Rough figures, taken from calculations and perturbed at random.

Based on approximate DFT-r2SCAN, the migration barrier (in all three dimensions) for migration of the F_{O}–V_{O} pair in zircon-type ZrSiO₄ (+3 charge state) (remark: The r2SCAN search in 324 sites also met a path whose top is at only about 2.3 eV) is estimated at 3.1 eV.
This section concerns Lu on Hf's site next to Sn on Hf's site in monoclinic HfO2 (P21/c), whose binding energy (positive if they attract) (between neutral defects) in approximate DFT-HSE06 is 0.3 eV.
For the Ga₀.₉₃₇₅Al₀.₀₆₂₅As/In₀.₅Al₀.₁₂₅Ga₀.₃₇₅P heterojunction, strained to GaAs (001), approximate HSE06 + SOC gives the electron barrier from the first layer into the second as about 0.3 eV.
What does approximate DFT-r2SCAN give for the transition level above valence band (+1/-1) of Al on Ge's site next to a vacancy of O in rutile GeO2 (P42/mnm)? 2.49 eV.
The approximate r2SCAN+rVV10 with HSE06 band edges functional places the conduction offset (film less substrate) for cubic copper(I) chloride (100) on a tetragonal barium triselenide (001) substrate at 0.5 eV.
With approximate DFT-HSE06, the binding energy (positive if they attract) (between neutral defects) for a defect pair of a calcium substitutional on gallium and a cadmium substitutional on gallium (Ca_{Ga}–Cd_{Ga}) in gallium(III) nitride (GaN) is 0.6 eV.
Question: For N on O's site next to W on In's site in InGaZnO4 (P2/m, an ordered alloy), what is the transition level above valence band (+2/+1) in approximate DFT-r2SCAN? Answer: 1.72 eV.
The short answer is that the approximate DFT-HSE06 partition energy (inside Ge less inside Si) for the Ge/Si(110) heterostructure with an interfacial Ge or Si atom replaced by Al (impurity sheet density 1.59×10¹⁴ cm⁻²) is about -0.7 eV.
The approximate HSE06 (Ansatz, on a learned potential's structure, coarse mesh) functional places the segregation energy per defect for a Σ7(123) grain boundary in Mo with its tight atom taken out, in a 2-fold cell at about -1.9 eV.
For a defect pair of a carbon substitutional on oxygen and a fluorine substitutional on oxygen (C_{O}–F_{O}) in hafnium zirconate (HfZrO₄) (Pc, #7, alloy with ordered site occupancy), the binding energy (positive if they attract) (C_O(0) + F_O(+1) → C_O–F_O(+1)) expected from approximate DFT-r2SCAN is 0.3 eV.
Entry for a defect pair of a magnesium substitutional on gallium and a tellurium substitutional on phosphorus (Mg_{Ga}–Te_{P}) in gallium(III) phosphide (GaP): approximate DFT-HSE06 binding energy (positive if they attract) (between neutral defects) = about 2.59 eV.
Our approximate r2SCAN (VASP, relaxed, k points: 4) estimate of the segregation energy from the bulk for B_Si at the a-Ni₀.₅₀Si₀.₅₀/Si contact (plane 1, site 1, 4 Si neighbours, sample 3) is about -0.39 eV.
